Estimates, from a fitted model

For each compound: ML-estimated static permittivity; ML-estimated Debye temperature θ_D [K]; ML-estimated formation enthalpy [eV/atom]
CoMnDy2O6 is 16.4, 424, -2.9
WMoAgTbO8 is 13.5, 298, -2.3
Ni2Hf4CeO12 (#125) is 20.5, 428, -3.2
Sc0.39Al0.61Sb is 18.1, 268, -0.54
MoDyO4Br is 10.5, 273, -2.6
Mn3K2P4S14 is 8.9, 233, -0.78
LuBS3 is 11.9, 290, -1.4
AgGeN is 12.1, 300, 0.17
LuLa3O6 is 18.7, 359, -3.8
Pnma EuSeO3 is 11.0, 324, -2.2
Mg0.9Zn0.1Nb2O6 is 22.7, 535, -3.0
AgTa0.19Nb0.81O3 is 203, 370, -2.1
MgGeP2 is 10.8, 400, -0.41
VNdBa2O6 is 21.1, 335, -3.2
MnO2.11S0.05H0.32 is 13.0, 467, -1.8
Co2FeCl6 is 5.4, 210, -1.1
TiK2SiO5 is 9.5, 486, -2.9
Ce4In6Si6O27 is 11.1, 466, -2.9
SrGdClO2 is 14.3, 316, -3.4
SnTm2Se5 is 21.0, 223, -1.4
In2CeAs2P is 20.3, 244, -0.76
SrPt(SiO3)3 is 6.9, 442, -2.7
La1.7Bi0.3Zr2O7 (#227) is 35.1, 473, -3.6
Cs3N (#191) is 11.0, 87.9, -0.09